These calculated values have been blurred a little, so none is exact.

We report the approximate r2SCAN work of separation W_sep without relaxation for crystalline TaZrN₂ on an a-HfSiO₄ substrate, with 7 interfacial O atoms per nm² (remark: a learned potential made the glass) as about 3.16 J/m².
This section concerns MoNi on an a-SiO₂ substrate (remark: a learned potential made the glass), whose work of separation W_sep without relaxation in approximate r2SCAN is about 0.9 J/m².
With exchange and correlation described by approximate r2SCAN+rVV10, the ideal work of separation (unrelaxed) for single-layer SnS₂ on a Pd (100) electrode is about 1.74 J/m².
The approximate r2SCAN+rVV10 ideal work of separation (unrelaxed) for single-layer WS₂ on an As (01-12) electrode is 0.03 J/m².
For reference, the approximate r2SCAN work of separation W_sep without relaxation for Ta₃W on an a-SiO₂ substrate (remark: a learned potential made the glass) is 2.57 J/m².
Approximate r2SCAN+rVV10 predicts the ideal work of separation (unrelaxed) for single-layer MoSSe (S side down) on a VTe₂ electrode to be 0.2 J/m².
For the ideal work of separation (unrelaxed) of single-layer HfSe₂ on a Pt (100) electrode (remark: the sheet didn't stay whole), approximate r2SCAN+rVV10 yields 2.34 J/m².
Property: work of separation W_sep without relaxation; system: crystalline Nb₃Ni on an a-ZrO₂ substrate, with 7 interfacial O atoms per nm² (remark: a learned potential made the glass); approximate r2SCAN value: about 2.92 J/m².
Modelling single-layer Bi₂Te₃ on an Ag (111) electrode with approximate r2SCAN+rVV10, one finds that the ideal work of separation (unrelaxed) is 0.5 J/m².
Here the work of separation W_sep without relaxation for crystalline Nb₃VN₄ on an a-HfO₂ substrate, with 7 interfacial O atoms per nm² (remark: a learned potential made the glass) is given by approximate r2SCAN as 3.5 J/m².
Q: What is the approximate r2SCAN work of separation W_sep without relaxation for crystalline PtW on an a-Al₂O₃ substrate, with 4.5 interfacial O atoms per nm² (remark: a learned potential made the glass)? A: about 2.2 J/m².
The ideal work of separation (unrelaxed) obtained with approximate r2SCAN+rVV10 for monolayer phosphorene on NbSe2 is about 0.37 J/m².
Estimated work of separation W_sep without relaxation for crystalline TaYN2 on amorphous Al2O3 with 4.5 O/nm² between them (remark: a learned potential made the glass) (approximate r2SCAN): 4.61 J/m².
